Estimated by a model fitted to DFT

{"formula": "zinc-blende GaAs", "case": "diffusing W interstitials in the 0 charge state", "xc": "estimated r2SCAN", "activation energy for migration [eV]": 1.35}